Neural-network predictions for possibly hypothetical materials

| Crystal | Symmetry | System | Functional | Remark | Result |
|---|---|---|---|---|---|
| rubidium lutetium chloride RbLuCl4 | Pmma, no. 51 | - | ML-r2SCAN | - | high-frequency relative permittivity 2.67 |
| polar orthorhombic hafnia-type ZrO2(110) covered by Mo(110) | - | - | ML-r2SCAN+rVV10 with HSE06 band edges | - | barrier height Φ_Bn 1.60 eV |
| Zr | P63/mmc | dilute Cr solute | ML-r2SCAN | - | ΔH_sol (elemental solute reference) 0.77 eV |
| Ni | Fm-3m | dilute Zr solute | ML-r2SCAN | - | ΔH_sol (elemental solute reference) -0.62 eV |
| a-SiO2/a-HfO2 interface with Ra–Sc oxide interlayer (cation ratio 75:25) | - | - | ML-r2SCAN | a learned potential made the glass; this method failed a lab check; the HfO2 is largely crystalline | gate threshold voltage shift -0.915 V |
| amorphous As96Sc4 oxide | - | - | an ML model of a learned potential | - | density ρ 3.52 g cm⁻³ |
| amorphous SiO2/HfO2 with an oxide layer of 75% V and 25% Ra | - | - | ML-r2SCAN | a learned potential made the glass; this method failed a lab check; the HfO2 is largely crystalline | gate threshold voltage shift -0.601 V |
| a-Ga38Se23S39 | - | - | ML-r2SCAN+rVV10 | a learned potential made the glass | Young's modulus E 38.5 GPa |
| NaPrP2S6 | P21/c, no. 14 | neutral vacant sulfur site, S-rich limit | ML-r2SCAN+rVV10 | - | energy of formation 1.37 eV |
| Fm-3m Pt(110) on P-1 HfZrO4(001) [baddeleyite (001)] | - | - | ML-r2SCAN+rVV10 with HSE06 band edges | this method failed a lab check | barrier height Φ_Bn 2.19 eV |
| CsB3Se5 | P212121 | (101) surface, from the bulk band edges | ML-r2SCAN+rVV10 | - | ionisation energy 5.26 eV |
| Sr4TiCd3Ru4O17 | Cmmm | - | ML-r2SCAN | - | bulk modulus B 173 GPa |
| Ba4SnO6(O2) | P3121 | - | ML-HSE06 | - | predicted band gap 4.04 eV |
| a-(La2O3)0.481(ZnO)0.519 | - | - | ML-r2SCAN+rVV10 | a learned potential made the glass | per-atom formation energy -3.02 eV atom⁻¹ |
| IrGa–ZnSe(001) interface | - | - | ML-r2SCAN with HSE06 band edges | this method failed a lab check | barrier height Φ_Bn 1.06 eV |
| ZrAg3 | Pm-3m | - | ML-r2SCAN | - | bulk modulus B 113 GPa |
| orthorhombic YCuS2(100)/cubic CoCr2O4(100) heterointerface | - | - | ML-r2SCAN+rVV10 with HSE06 band edges | - | hole barrier from the film into the substrate 0.99 eV |
| scandium molybdenum carbide Sc2Mo7C9 | P-6m2, no. 187 | - | ML-r2SCANh | - | ΔE_f -0.30 eV atom⁻¹ |
| cadmium silicon diarsenide | I-42d, no. 122 | phosphorus substituting for silicon, growth conditions giving the lowest defect formation energy | ML-r2SCAN with HSE06 band edges | further charges may be stable | defect formation energy at mid-gap 0.95 eV |
| aluminum zirconium nitride AlZr3N4 | Pm-3m, no. 221 | (100) facet | ML-r2SCAN+rVV10 | - | surface energy γ 1.51 J m-2 |
| amorphous La66Si34 oxide | - | - | ML-HSE06 | a learned potential made the glass | predicted bandgap with tail states 5.41 eV |
| nickel dinitrate | Pa-3, no. 205 | - | ML-r2SCAN+U | - | valence-band hole effective mass 5.3 mₑ |
| cesium gold indium selenide CsAuIn2Se4 | I-42m, no. 121 | - | ML-r2SCAN | - | ΔE_f -0.75 eV atom⁻¹ |
| ML Bi2Se3/Rh(111) interface | - | - | ML-r2SCAN+rVV10 with HSE06 band edges | this method failed a lab check | barrier height Φ_Bn -0.66 eV |